This document contains no calculations or measurements, only machine-learned estimates of what each named method would give. Some random noise has been added.

Checked the ML-estimated HSE06 defect-pair binding energy for the first-neighbour pair formed by one O atom in place of a host Ge atom and the W-on-Ge substitution in SiGe, ordered as zinc blende (the real alloy is random) (remark: all defects neutral) and got about 1.2 eV.
With the ML-estimated HSE06 functional, the pair binding energy (energy of the isolated neutral defects minus that of the neutral pair) for Ba substituting for Cd paired with an extra Pd atom between lattice sites at nearest-neighbour distance in CdTe (F-43m) works out to 1.02 eV.
The table lists the ML-estimated r2SCAN+rVV10 work of adhesion (energy per area to part the interface into relaxed surfaces, leaving the impurity where the energy is lower) for the Bi(0001)/V-ended V2AlC(0001) (211 MAX structure) boundary decorated with 2.6e14 H atoms per square centimetre (remark: this method has passed no lab check, and failed one on pairs that react) as 1.8 J/m2.
As for the In(101)-on-aluminium diboride-type ScB2(10-11) interface carrying a sheet density of 1.3e15 Cl atoms per cm² (remark: this method has passed no lab check, and failed one on pairs that react), the relaxed work of separation (cost per unit area of detaching the film, with the impurity on the more favourable face) with ML-estimated r2SCAN+rVV10 comes out at 1.2 J/m2.
The ML-estimated r2SCAN+rVV10 data give the interfacial work of separation (both surfaces relaxed, impurity retained by the one that binds it more strongly) for Li2O(110) (antifluorite structure) covered first with Cl at a coverage of 0.58 ML and then with Pt(001) (remark: this method failed a lab check: a work of adhesion's change between two substrates) as 0.7 J/m².
For the B_i defect adjacent to Au on a host lattice site in germanium, we find the ML-estimated HSE06 pair binding energy (energy of the isolated neutral defects minus that of the neutral pair) to be 1.7 eV.
In this work, the association energy (energy released on pairing, with all species neutral) for one Cr atom adsorbed on the sheet directly beside an added Cl atom on top of the layer in monolayer WS2 at the ML-estimated HSE06 level is 4.28 eV.
We report the ML-estimated r2SCAN relaxed work of separation (impurity left on the energetically preferred surface) for CuAu(101) on SiC(10-10) (4H structure) with 4.0 atoms of N per square nanometre where the two meet (remark: not checked against measurements) as 1.0 J/m².
The entry for the 1NN complex of interstitial Ru with Nb on the Si sublattice in SiGe (F-43m) records the ML-estimated HSE06 binding energy (neutral pair relative to its separate neutral parts, positive if bound) as about 1.8 eV.
For the C_Ge substitutional defect as a nearest neighbour of substitutional Ga on the Si site in SiGe, ordered as zinc blende (the real alloy is random), the neutral-pair binding energy at the ML-estimated HSE06 level of theory is 0.43 eV.
Turning to Cu(111) on lithium niobate-type LiTaO3(10-10) with 2.8 atoms of S per square nanometre where the two meet (remark: not checked against measurements), the ML-estimated r2SCAN film-substrate work of separation (including relaxation, with the impurity remaining on the surface where it is more stable) amounts to about 0.5 J/m2.
The entry for the K(110)/TiC(110) (rock salt structure) stack with 9.3 atoms of O per square nanometre between the layers (remark: not checked against measurements) records the ML-estimated r2SCAN relaxed work of adhesion as 1.88 J/m².
For interstitial Fe placed at the Rh2Si-on-Si(111) interface (remark: an idealized interface), the dopant segregation energy (best interface site relative to the semiconductor interior, negative if the interface is preferred) at the ML-estimated r2SCAN level of theory is about -2.48 eV.
The ML-estimated r2SCAN number for the film-substrate work of separation (including relaxation, with the impurity remaining on the surface where it is more stable) of an overlayer of Ta(110) on wurtzite-type GaN(10-10) with 6.8e14 O atoms per square centimetre at the buried interface (remark: not checked against measurements) is about 1.4 J/m2.
For reference, the ML-estimated r2SCAN relaxed work of separation (impurity left on the energetically preferred surface) for the Mo(110)/NbC(001) (rock salt structure) boundary decorated with 6.0e14 B atoms per square centimetre (remark: not checked against measurements) is about 3.0 J/m2.
For a complex of Na at an interstitial site and a single Y atom replacing In at nearest-neighbour separation in In2O3, the pair binding energy (neutral charge states, negative if unbound) expected from ML-estimated HSE06 is about 0.56 eV.
Q: What is the ML-estimated HSE06 complex binding energy (sum of the two neutral formation energies minus that of the neutral pair) for Ti at an interstitial site and Ba substituting for Ga on neighbouring sites in wurtzite GaN? A: 3.9 eV.
